Throughout this document, values are a machine-learned model's estimates of what the named functional would produce, not calculations or measurements. Some random noise has been added.

Our estimated hybrid DFT (HSE06) estimate of the stepwise interstitial binding energy for Zr at an interstitial site bound to a vacant site bordered by two C in substitutional positions in diamond-cubic Ge (remark: all defects neutral) is about 5.48 eV.
This section concerns interstitial Ag located at the SiGe(001)/thulium (hcp) boundary (remark: an idealized interface), whose dopant segregation energy (positive if the dopant prefers the semiconductor interior to every interface site) in estimated DFT (r2SCAN) is -2.2 eV.
Result for an interstitial Zn atom held at the dopant-decorated vacancy BV in silicon (Si), estimated hybrid DFT (HSE06) level, trapping energy (energy released when the neutral cluster binds one more neutral interstitial): about 4.8 eV.
This section concerns the B_Ge–B_Ge complex in diamond-cubic germanium (Fd-3m), whose binding energy (positive if they attract) (between neutral defects) in estimated hybrid DFT (HSE06) is -0.3 eV.
Using estimated hybrid DFT (HSE06), we find that the association energy (neutral pair from neutral constituents, energy released on pairing) for the selenium-platinum pair (Se_Si–Ptᵢ) in diamond cubic elemental silicon (Fd3̄m) is 1.0 eV.
Based on estimated DFT (r2SCAN), the interface segregation energy (referenced to the dopant inside the semiconductor, negative if the best interface site attracts it) for Bi substituting for Si at the buried interface of La$_5$Si$_3$-covered silicon(001) (remark: an idealized interface) is estimated at -1.4 eV.
The energy of segregation (dopant at the optimal interface site minus dopant in the semiconductor) that estimated DFT (r2SCAN) assigns to Be on the Ge sublattice at the interface between pentatitanium trisilicide and germanium(110) (remark: an idealized interface) is about -1.2 eV.
Entry for a single vanadium interstitial at the silicon(110) face beneath a layer of platinum dialuminide (remark: an idealized interface): estimated DFT (r2SCAN) dopant segregation energy = -2.9 eV.
Using estimated hybrid DFT (HSE06), we find that the binding energy (positive if they attract) (between neutral defects) for a defect pair of Co in an interstitial position and Hf-site Bi in monoclinic hafnium(IV) oxide (P21/c) is 1.88 eV.
